Machine-learning estimates for materials that may not exist (not calculations).

1. C14H8BrZnN5O4 (Cc): ML-r2SCAN+rVV10 estimated electronic band gap 2.78 eV
2. Ni8InSn8O3(BO3)15 (R3): ML-r2SCAN+U estimated electronic band gap 3.51 eV
3. PtSc4Pd5 (P4/mmm): ML-DFT (r2SCAN) estimated electronic band gap 0.00 eV
4. CaSc2ZrSe6 (C2/m): ML-r2SCANh estimated electronic band gap 1.77 eV
5. TlPuBr4 (C2/m): ML-r2SCAN+rVV10 estimated electronic band gap 0.90 eV
6. V3B7O12NI (I-4c2): ML-r2SCAN+U estimated electronic band gap 1.35 eV
7. Hg2TeSe (I-42d): ML-r2SCAN+rVV10 estimated electronic band gap 0.00 eV
8. Sc2Te3 (R-3m): ML-DFT (r2SCAN) estimated electronic band gap 0.82 eV
9. LaCuS2 (P3m1): ML-DFT (r2SCAN) estimated electronic band gap 1.70 eV
10. ZrCo6As4 (P-6m2): ML-DFT (r2SCAN) estimated electronic band gap 0.00 eV
11. YRuRhGe2 (I-4m2): ML-DFT (r2SCAN) estimated electronic band gap 0.00 eV
12. Ca3In2S6 (P2): ML-DFT (r2SCAN) estimated electronic band gap 2.30 eV
13. CrFe2Al10 (Cmcm): ML-DFT (r2SCAN) estimated electronic band gap 0.00 eV
14. SrBeV10O22 (P-1): ML-r2SCAN+U estimated electronic band gap 0.68 eV
15. Cs2KAl3F12 (R-3m): ML-DFT (r2SCAN) estimated electronic band gap 7.71 eV
16. NaInO2 (R-3m): ML-DFT (r2SCAN) estimated electronic band gap 2.75 eV